Learned estimates of DFT results for possibly hypothetical materials:

Task: estimate the ML-r²SCAN+rVV10 result for Pnma CaTiO3(100) with a P-3m1 La2O3(01-11) overlayer (remark: this method failed a lab check).
Answer: work of separation per unit area 1.3 J m-2

Task: estimate the ML-r²SCAN+rVV10 result for Fm-3m NaF(100) on R-3m RbNdS2(0001) (remark: this method failed a lab check).
Answer: work of separation per unit area 0.1 J m-2

Task: estimate the ML-r²SCAN+rVV10 result for P63/mmc Zr(10-10) on P63/mmc Mg(10-10), fit 4 (remark: this method failed a lab check).
Answer: work of separation per unit area 2.4 J m-2

Q: What does ML-r²SCAN+rVV10 give for P6222 NbSi2(10-10) with a R-3m Y2C(0001) overlayer (remark: this method failed a lab check)?
A: The work of separation per unit area is 3.0 J m-2.

Task: estimate the ML-r²SCAN+rVV10 result for P63/mmc Ti3Al(10-10) on F-43m AlP(100) (remark: this method failed a lab check).
Answer: work of separation per unit area 3.2 J m-2

Q: What does ML-r²SCAN+rVV10 give for I4/mcm CuAl2(101) with a F-43m GaP(110) overlayer (remark: this method failed a lab check)?
A: The work of separation per unit area is 1.5 J m-2.

Task: estimate the ML-r²SCAN+rVV10 result for I-42m Cu2HgSiTe4(001) with an I41/a SrWO4(001) overlayer (remark: this method failed a lab check).
Answer: work of separation per unit area 0.4 J m-2

Task: estimate the ML-r²SCAN+rVV10 result for Fm-3m Cu(110) with an Im-3m Li(110) overlayer, fit 4 (remark: this method failed a lab check).
Answer: work of separation per unit area 2.2 J m-2

Task: estimate the ML-r²SCAN+rVV10 result for I4/mcm Ta2Ni(110) with a R-3c Ni3C(01-12) overlayer (remark: this method failed a lab check).
Answer: work of separation per unit area 5.8 J m-2

Task: estimate the ML-r²SCAN+rVV10 result for P-4m2 Ga2AsP(112) [zincblende (110)] with a Pnma CaTiO3(001) overlayer (remark: this method failed a lab check).
Answer: work of separation per unit area 1.2 J m-2

Q: What does ML-r²SCAN+rVV10 give for P63/mmc MoSe2(0001) with a P63/mmc LaSeF(10-10) overlayer, fit 2 (remark: this method failed a lab check)?
A: The work of separation per unit area is 0.2 J m-2.

Q: What does ML-r²SCAN+rVV10 give for F-43m SiC(100) with a C2/m Ti8Se3(001) overlayer (remark: this method failed a lab check)?
A: The work of separation per unit area is 4.6 J m-2.